PbGdF5 (space group C2/c) was studied in ML-DFT-r2SCAN, where its mh* equals 4 m₀.
tellurium in molybdenum at 600 K was studied in ML-DFT-r2SCAN, where its segregation free energy at grain boundaries (ΔF_seg) equals -1.4 eV.